Surrogate-model predictions for known or invented materials:

1. tetragonal Ni<sub>9</sub>Pt<sub>2</sub>Sb (P4/mmm, tetragonal): ML-DFT (r2SCAN) σ<sub>abs</sub>/V for a small spherical nanoparticle in water at λ = 700–1350 nm 3.4 μm²/μm³